Q: What does ML-r²SCAN on a learned potential's paths give for Ni migration by the vacancy mechanism in Lu2Ni2As3P6 in P-1 (charge: 2, path: the easiest)?
A: The activation barrier for hopping is 1.92 eV.

Q: What does ML-r²SCAN on a learned potential's paths give for silver vacancy (Vac_Ag) diffusion in Ba4Ti3Ag8GeS16 in P-1, triclinic (ion charge: 1, path: the easiest)?
A: The activation barrier for hopping is 0.44 eV.